Surrogate-model predictions

[ML-r2SCAN+rVV10] zirconium disilicide (001)–lead(001) interface (remark: this method has passed no lab check, and failed one on pairs that react): W_sep = 1.2 J/m2